Estimated by a model fitted to DFT

crystal, method, remark, result
film of tetragonal MoSi2(101) on tetragonal TaRu(111), ML-estimated r2SCAN+rVV10, -, interface separation energy 4.5 J m⁻²
film of tetragonal Nb4N5(100) on tetragonal Th2N2Te(101), ML-estimated r2SCAN+rVV10, this method failed a lab check: work of separation, interface separation energy 2.05 J m⁻²
film of tetragonal PaAs2(001) on cubic LuRh2(100), ML-estimated r2SCAN+rVV10, -, interface separation energy 2.82 J m⁻²
Sr(111)/CeO2(111) stack, ML-estimated r2SCAN+rVV10, this method failed a lab check: a work of adhesion's change between two substrates, work of interfacial separation per unit area 1.94 J m⁻²
P63/mmc TiSe(10-10) on P63/mmc PtSb(10-10), ML-estimated r2SCAN+rVV10, -, interface separation energy 0.64 J m⁻²
I4/mmm Bi2O2Te(112) on P63/mmc SrIn2P2(0001), ML-estimated r2SCAN+rVV10, -, interface separation energy 1.12 J m⁻²
P-3m1 Co2AlSi2(01-11) on Cmc21 Cs2Se3(010), ML-estimated r2SCAN+rVV10, this method failed a lab check: work of separation, interface separation energy 0.59 J m⁻²
P63/mmc Ti(10-11) on I4/mmm Hf3Te2(001), ML-estimated r2SCAN+rVV10, -, interface separation energy 1.93 J m⁻²
film of orthorhombic PdGe(011) on orthorhombic ZrGe(001), ML-estimated r2SCAN+rVV10, -, interface separation energy 1.91 J m⁻²
film of cubic MgPd(110) on TiSi2(021) (Cmcm), ML-estimated r2SCAN+rVV10, -, interface separation energy 2.42 J m⁻²
film of orthorhombic HfSi(001) on cubic SiGe(110), ML-estimated r2SCAN+rVV10, this method failed a lab check: work of separation, interface separation energy 2.12 J m⁻²
film of cubic LaS(100) on SiC(100) (F-43m), ML-estimated r2SCAN+rVV10, this method failed a lab check: work of separation, interface separation energy 3.35 J m⁻²
film of cubic LuS(100) on hexagonal Li3N(10-10), ML-estimated r2SCAN+rVV10, this method failed a lab check: work of separation, interface separation energy 1.37 J m⁻²
film of tetragonal Pa(101) on orthorhombic AgCuS(001), ML-estimated r2SCAN+rVV10, this method failed a lab check: work of separation, interface separation energy 3.38 J m⁻²
film of hexagonal NiAs(10-10) on cubic Ta3Al2C(110), ML-estimated r2SCAN+rVV10, -, interface separation energy 2.91 J m⁻²
film of cubic Rb2Se(111) on hexagonal MgMoN2(0001), ML-estimated r2SCAN+rVV10, -, interface separation energy 1.26 J m⁻²
film of cubic MgPd(100) on orthorhombic CuTe(001), ML-estimated r2SCAN+rVV10, -, interface separation energy 1.35 J m⁻²
film of orthorhombic MgTi2O5(001) on tetragonal Li2CN2(101), ML-estimated r2SCAN+rVV10, -, interface separation energy 1.44 J m⁻²
film of cubic Sr3SnO(100) on orthorhombic MgSiN2(010), ML-estimated r2SCAN+rVV10, this method failed a lab check: work of separation, interface separation energy 1.92 J m⁻²
Fm-3m PbTe(100) on P43212 Y2Ge2O7(001), ML-estimated r2SCAN+rVV10, -, interface separation energy 0.7 J m⁻²
film of orthorhombic TaB(010) on cubic LiF(100), ML-estimated r2SCAN+rVV10, this method failed a lab check: work of separation, interface separation energy 0.63 J m⁻²
film of orthorhombic TaB(010) on orthorhombic Sr3SiO(010), ML-estimated r2SCAN+rVV10, this method failed a lab check: work of separation, interface separation energy 1.95 J m⁻²
film of cubic SmRh(111) on cubic PrCd(111), ML-estimated r2SCAN+rVV10, -, interface separation energy 2.8 J m⁻²
film of orthorhombic CuSbS2(001) on tetragonal ZnGa2Te4(100), ML-estimated r2SCAN+rVV10, -, interface separation energy 0.31 J m⁻²
film of cubic LaH2(111) on orthorhombic NiGe(011), ML-estimated r2SCAN+rVV10, -, interface separation energy 2.03 J m⁻²
film of cubic Rh(111) on trigonal CdAs2O6(10-12), ML-estimated r2SCAN+rVV10, this method failed a lab check: work of separation, interface separation energy 1.59 J m⁻²
film of hexagonal Cd(10-11) on tetragonal MgSiAs2(100), ML-estimated r2SCAN+rVV10, this method failed a lab check: work of separation, interface separation energy 1.02 J m⁻²
film of hexagonal Zr2N2S(0001) on cubic PbSe(100), ML-estimated r2SCAN+rVV10, -, interface separation energy 0.63 J m⁻²
P4mm BaTiO3(110) on Pnma SrZrO3(001), ML-estimated r2SCAN+rVV10, -, interface separation energy 2.84 J m⁻²
film of hexagonal NbSe2(0001) on cubic Co2MnSi(111), ML-estimated r2SCAN+rVV10, -, interface separation energy 2.08 J m⁻²
film of orthorhombic YAlO3(110) on cubic Si(111), ML-estimated r2SCAN+rVV10, -, interface separation energy 1.55 J m⁻²
Y(0001)/corundum-structured In2O3(01−12) stack, ML-estimated r2SCAN+rVV10, this method failed a lab check: a work of adhesion's change between two substrates, work of interfacial separation per unit area 5.27 J m⁻²